Q: What does ML-r2SCAN+rVV10 give for a neutral P vacancy in In4SbP3 (P-43m) (P-rich)?
A: The formation energy before geometry optimization is 3.02 eV.

Q: What does ML-r2SCAN give for a neutral Se vacancy in CuScCr4Se8 (F-43m) (Se-rich)?
A: The formation energy before geometry optimization is 3.21 eV.

Task: estimate the ML-r2SCAN result for a neutral tin-site vacancy in EuSnCd (Pnma) (Sn-rich chemical potentials).
Answer: formation energy before geometry optimization 1.92 eV

Q: What does ML-r2SCAN give for a neutral oxygen-site vacancy in Lu3Ga5O12 (Ia-3d) (O-rich chemical potentials)?
A: The formation energy before geometry optimization is 5.6 eV.

Q: What does ML-r2SCAN give for a neutral germanium-site vacancy in Hf4NiGe4 (C2/m) (Ge-rich chemical potentials)?
A: The formation energy before geometry optimization is 2.67 eV.

Task: estimate the ML-r2SCAN+rVV10 result for a neutral tellurium-site vacancy in Bi3AlTe6 (R-3m) (Te-rich chemical potentials).
Answer: formation energy before geometry optimization 1.93 eV

Task: estimate the ML-r2SCAN result for a neutral Nb vacancy in BaNb2As2 (I4/mmm) (Nb-rich).
Answer: formation energy before geometry optimization 2.14 eV

Task: estimate the ML-r2SCAN result for a neutral sulfur-site vacancy in Ca2TiS4 (I-42d) (S-rich chemical potentials).
Answer: formation energy before geometry optimization 4.21 eV

Task: estimate the ML-r2SCAN result for a neutral magnesium-site vacancy in MgTe (F-43m) (Mg-rich chemical potentials).
Answer: formation energy before geometry optimization 4.67 eV

Task: estimate the ML-r2SCAN result for a neutral zinc-site vacancy in NbZn2 (P63/mmc) (Zn-rich chemical potentials).
Answer: formation energy before geometry optimization 2.43 eV

Q: What does ML-r2SCAN+rVV10 give for a neutral selenium-site vacancy in Sc2TeSe2 (Immm) (Se-rich chemical potentials)?
A: The formation energy before geometry optimization is 4.36 eV.

Task: estimate the ML-r2SCAN result for a neutral silicon-site vacancy in SnSi23O48 (C2/m) (Si-rich chemical potentials).
Answer: formation energy before geometry optimization 16.6 eV

Task: estimate the ML-r2SCAN result for a neutral Lu vacancy in Lu2S3 (R-3c) (Lu-rich).
Answer: formation energy before geometry optimization 10.5 eV

Task: estimate the ML-r2SCAN result for a neutral Cu vacancy in MgCu3O4 (P3m1) (Cu-rich).
Answer: formation energy before geometry optimization 3.09 eV

Task: estimate the ML-r2SCAN+rVV10 result for a neutral selenium-site vacancy in ordered NiSe0.5S1.5 (P-3m1) (Se-rich chemical potentials).
Answer: formation energy before geometry optimization 2.01 eV

Task: estimate the ML-r2SCAN result for a neutral In vacancy in In3AlN4 (Cm) (In-rich).
Answer: formation energy before geometry optimization 6.9 eV

Task: estimate the ML-r2SCAN+rVV10 result for a neutral In vacancy in In3GaAs4 (P-43m) (In-rich).
Answer: formation energy before geometry optimization 4.19 eV

Q: What does ML-r2SCAN give for a neutral zirconium-site vacancy in Zr2CuAl4 (Cmcm) (Zr-rich chemical potentials)?
A: The formation energy before geometry optimization is 3.46 eV.

Q: What does ML-r2SCAN+rVV10 give for a neutral tellurium-site vacancy in Rb2PdTeS (Imm2) (Te-rich chemical potentials)?
A: The formation energy before geometry optimization is 2.98 eV.

Q: What does ML-r2SCAN give for a neutral Ge vacancy in Hf4GeSi3 (P21/m) (Ge-rich)?
A: The formation energy before geometry optimization is 2.78 eV.

Task: estimate the ML-r2SCAN+rVV10 result for a neutral Ba vacancy in BaCaMgAs2 (Cmc21) (Ba-rich).
Answer: formation energy before geometry optimization 5.3 eV

Task: estimate the ML-r2SCAN result for a neutral indium-site vacancy in Sr3In5 (Cmcm) (In-rich chemical potentials).
Answer: formation energy before geometry optimization 1.50 eV

Q: What does ML-r2SCAN give for a neutral platinum-site vacancy in Y3Ni4Pt4 (Immm) (Pt-rich chemical potentials)?
A: The formation energy before geometry optimization is 2.29 eV.

Q: What does ML-r2SCAN give for a neutral oxygen-site vacancy in Ra3Ru2O7 (Ccce) (O-rich chemical potentials)?
A: The formation energy before geometry optimization is 3.95 eV.

Q: What does ML-r2SCAN give for a neutral chromium-site vacancy in Nb6Cr5Al (Immm) (Cr-rich chemical potentials)?
A: The formation energy before geometry optimization is 1.84 eV.

Task: estimate the ML-r2SCAN result for a neutral zirconium-site vacancy in ZrTa7N8 (Fm-3m) (Zr-rich chemical potentials).
Answer: formation energy before geometry optimization 2.28 eV

Task: estimate the ML-r2SCAN result for a neutral Se vacancy in Ti2Cu3SbSe5 (Immm) (Se-rich).
Answer: formation energy before geometry optimization 3.15 eV

Task: estimate the ML-r2SCAN result for a neutral Ga vacancy in YGa7AuC7 (C2/m) (Ga-rich).
Answer: formation energy before geometry optimization 3.88 eV

Task: estimate the ML-r2SCAN result for a neutral tungsten-site vacancy in V2WTe6 (C2/m) (W-rich chemical potentials).
Answer: formation energy before geometry optimization 2.30 eV

Task: estimate the ML-r2SCAN result for a neutral oxygen-site vacancy in M'-type GdTaO4 (O-rich chemical potentials).
Answer: formation energy before geometry optimization 6.4 eV

Task: estimate the ML-r2SCAN result for a neutral oxygen-site vacancy in Y2V2Si3O12 (P-1) (O-rich chemical potentials).
Answer: formation energy before geometry optimization 6.1 eV

Task: estimate the ML-r2SCAN result for a neutral Y vacancy in La4Y3S8 (C2/m) (Y-rich).
Answer: formation energy before geometry optimization 2.77 eV